| Crystal | Space group | Functional | Electronic DOS at the Fermi energy [per eV per atom] |
|---|---|---|---|
| Rh2CuZn3Hf3 | Fmmm | ML-r2SCAN meta-GGA | 0.57 |
| InCu2F6 | C2/m | ML-r2SCAN meta-GGA | 0.36 |
| In2V8TeSeO4 | R-3m | ML-r2SCAN meta-GGA | 0.45 |
| Ni13Co2Fe4In | P3m1 | ML-r2SCAN meta-GGA | 0.7 |
| BaMg2Zn2Sn2 | R-3m | ML-r2SCAN meta-GGA | 0.19 |
| Au10Ga3Zn5 | P-4 | ML-r2SCAN meta-GGA | 0.26 |
| ScLa2Si2 | Cmcm | ML-r2SCAN meta-GGA | 0.57 |
| Ti6WGa5 | P63/m | ML-r2SCAN meta-GGA | 0.64 |
| Al2PtCr5 | Pbam | ML-r2SCAN meta-GGA | 0.39 |
| Ga12PbSc3 | P4/mmm | ML-r2SCAN meta-GGA | 0.40 |
| AlPd7Te2 | Pmm2 | ML-r2SCAN meta-GGA | 0.41 |
| Au8Pd8Sn4ScMg | P-4m2 | ML-r2SCAN meta-GGA | 0.37 |
| Ga2In9Y3 | Immm | ML-r2SCAN meta-GGA | 0.36 |
| Pt9Ti2Zr | P4/mmm | ML-r2SCAN meta-GGA | 0.16 |
| Sc4CoRu2Sn | R-3m | ML-r2SCAN meta-GGA | 0.34 |
| Pd9Mn2Cr | P4/mmm | ML-r2SCAN meta-GGA | 1.0 |
| Co7Ca4P6 | Im-3m | ML-r2SCAN meta-GGA | 0.38 |
| Si3B | Imm2 | ML-r2SCAN meta-GGA | 0.17 |
| Bi2In8Zr | P-1 | ML-r2SCAN meta-GGA | 0.46 |
| Pt2NiMgB | P4/mmm | ML-r2SCAN meta-GGA | 0.44 |
| Bi3MnSr | Pmn21 | ML-r2SCAN+rVV10 | 0.38 |
| Ga2SbAs3 | P3m1 | ML-r2SCAN+rVV10 | 0.032 |
| Y3Te3S | P21/m | ML-r2SCAN+rVV10 | 0.29 |
| AgCu5FeSc7Mg2 | C2/m | ML-r2SCAN meta-GGA | 0.7 |